Properties predicted by machine learning for materials that may not exist (not simulated directly).

When amorphous In62Ga32Zn6 oxide is calculated with ML-r²SCAN (remark: a learned potential made the glass), the static dielectric constant is 14.7.